README: all listed values are machine-learned estimates of what the stated method would give and should not be cited as calculations or measurements. Some random noise has been added.

Our ML-r2SCAN estimate of the segregation energy per dopant atom for the C-on-Si substitution where amorphous Sn0.6Zn0.4O1.6 meets Si(001) (remark: an idealized interface; a learned potential made the glass) is -1.0 eV.
According to ML-r2SCAN, the solute segregation energy (energy with the dopant at its preferred interface site less that with it in the semiconductor) for the Ta_i defect sitting between the AuCu film and the Si(001) surface (remark: an idealized interface) equals about -1.50 eV.
Checked the ML-r2SCAN minimum segregation energy (interface minus semiconductor interior, at the most favourable site) for an extra Ag atom between lattice sites at the interface that SiGe(001) forms with Hf5Ge3 (remark: an idealized interface) and got -2.4 eV.
Question: For Ni at an interstitial site at the interface of amorphous Y2Zr2O7 on Si3Ge(001) (remark: an idealized interface; a learned potential made the glass), what is the interface segregation energy in ML-r2SCAN? Answer: 0.25 eV.
Using ML-r2SCAN, we find that the bulk-to-interface segregation energy for the Ag interstitial located at the Si(001)/YGe (CrB type) boundary (remark: an idealized interface) is -2.0 eV.
If ML-r2SCAN is used for interstitial Ni at the interface between Ru and Ge(001) (remark: an idealized interface), the resulting dopant segregation energy (positive if the dopant prefers the semiconductor interior to every interface site) is -1.3 eV.
With exchange and correlation described by ML-r2SCAN, the interface segregation energy for the YPt3/Ge(110) heterointerface hosting interstitial Sc (remark: an idealized interface) is -2.16 eV.
The ML-r2SCAN segregation energy (energy change on moving the dopant from inside the semiconductor to its most stable interface site) for substitutional As at the V3Si (A15)/SiGe(001) interface (remark: an idealized interface) is -1.1 eV.
With exchange and correlation described by ML-r2SCAN, the segregation energy (energy change on moving the dopant from inside the semiconductor to its most stable interface site) for one Ga atom in place of a host Si atom in the interfacial region of Os/Si(111) (remark: an idealized interface) is about -0.9 eV.
The predicted best-site segregation energy for an interstitial Zr atom where amorphous Ba0.8La0.2O1.1 meets Si(001) (remark: an idealized interface; a learned potential made the glass), using ML-r2SCAN, is -1.2 eV.
